Machine-learning estimates, not calculations

ML-estimated HSE06 predicts that Al on the Cu site paired with interstitial H in Cu2O (Pn-3m) (remark: shallow levels aren't counted) has a transition level for +2/+1 relative to the VBM of 0.08 eV.
ML-predicted HSE06 gives a complex of substitutional barium on the boron sublattice and chlorine at a nitrogen site in hexagonal BN (remark: shallow levels aren't counted) a ε(+3/+2) referenced to the valence band edge of 0.13 eV.
ML-estimated HSE06 gives a nearest-neighbor pair of a C_i interstitial and a C_Si substitution in zinc-blende SiGe (an ordered alloy) (remark: shallow levels aren't counted) a E(0/-1) − E_VBM of 0.91 eV.
estimated HSE06 predicts that the nearest-neighbour pair of a single F atom replacing O and the N-on-O substitution in B4 ZnO (remark: shallow levels aren't counted) has a +1/0 level relative to the VBM of 0.9 eV.
surrogate HSE06 gives a single Li interstitial directly beside the Cu_i defect in alpha-quartz SiO2 (P3221) (remark: shallow levels aren't counted) a ε(0/-2) − E_V of 7.76 eV.
ML-predicted HSE06 gives N at an interstitial site directly beside Si on the O sublattice in rutile TiO2 (P42/mnm) (remark: shallow levels aren't counted) a (-1/-2) level measured from the valence band maximum of 3.23 eV.
ML-predicted HSE06 gives a nearest-neighbor pair of a Ga atom occupying an As site and C at an As site in zinc-blende GaAs (remark: shallow levels aren't counted) a transition level above valence band (0/-1) of 0.44 eV.
ML-estimated HSE06 predicts that Mn on Ge's site next to N on O's site in alpha-quartz GeO2 (remark: shallow levels aren't counted) has a transition level above valence band (-1/-2) of 5.15 eV.
ML-HSE06 gives a nearest-neighbor pair of boron substituting for hafnium and an aluminum atom occupying a zirconium site in HfZrO4 (Pc) (an ordered alloy) (remark: shallow levels aren't counted) a ε(+1/0) referenced to the valence band edge of 0.8 eV.
surrogate HSE06 gives Be replacing a Ga atom paired with a Ga interstitial in wurtzite GaN (remark: shallow levels aren't counted) a ε(+2/0) referenced to the valence band edge of 2.94 eV.
estimated HSE06 predicts that the complex formed by Ga replacing Mg and vanadium in an interstitial position in B1 magnesium oxide (remark: shallow levels aren't counted) has a transition level above valence band (+4/+3) of 1.93 eV.
ML-HSE06 gives the Hf_Ga-Ta_Ga pair in β-Ga2O3 (remark: shallow levels aren't counted) a ε(+2/+1) − E_V of 3.41 eV.
surrogate HSE06 predicts that one Ca atom in place of a host W atom in the first coordination shell of Mn substituting for W in 2H-WSe2 (remark: shallow levels aren't counted) has a 0/-1 level, VBM-referenced of 0.35 eV.
estimated HSE06 predicts that a Cu atom occupying a C site paired with Sc replacing a Si atom in 4H-SiC (remark: shallow levels aren't counted) has a ε(-2/-3) referenced to the valence band edge of 2.79 eV.
surrogate HSE06 predicts that Ga in place of one N atom next to Sn substituting for Al in w-AlN (remark: shallow levels aren't counted) has a 0/-1 level, VBM-referenced of 3.81 eV.
ML-estimated HSE06 gives As replacing an O atom paired with substitutional Y on the Hf sublattice in polar orthorhombic HfO2 (remark: shallow levels aren't counted) a transition level for +2/0 relative to the VBM of 2.32 eV.
surrogate HSE06 predicts that interstitial Cu with the S-on-C substitution as its nearest neighbour in cubic diamond (C) (remark: shallow levels aren't counted) has a ε(+2/+1) above the valence band maximum of 0.74 eV.
ML-HSE06 gives a Ca_Al substitution next to an O atom at an interstitial site in sapphire (Al2O3) (remark: shallow levels aren't counted) a transition level above valence band (+1/0) of 0.91 eV.
ML-predicted HSE06 predicts that a single Co interstitial and the Mg-on-Zr substitution on neighbouring sites in monoclinic ZrO2 (remark: shallow levels aren't counted) has a transition level for +3/+1 relative to the VBM of 0.67 eV.
surrogate HSE06 gives a single S atom replacing F immediately neighbouring La substituting for Ca in CaF2 (Fm-3m) (remark: shallow levels aren't counted) a thermodynamic +5/+4 level above the valence band of 0.42 eV.
ML-estimated HSE06 predicts that substitutional B on the Si site adjacent to Li on the Si sublattice in β-Si3N4 (remark: shallow levels aren't counted) has a ε(0/-1) referenced to the valence band edge of 1.02 eV.
estimated HSE06 predicts that potassium on the gallium site next to an oxygen atom at an interstitial site in crystalline InGaZnO4, with Ga and Zn ordered in rows (remark: shallow levels aren't counted) has a (+2/+1) level measured from the valence band maximum of 0.28 eV.
ML-estimated HSE06 gives one Na atom in place of a host Ce atom immediately neighbouring one Sc atom in place of a host Ce atom in fluorite CeO2 (remark: shallow levels aren't counted) a thermodynamic -2/-4 level above the valence band of 1.64 eV.
ML-predicted HSE06 gives P substituting for Zn as a nearest neighbour of substitutional Ag on the Zn site in zinc-blende ZnS (remark: shallow levels aren't counted) a 0/-2 charge-state transition energy above the VBM of 2.73 eV.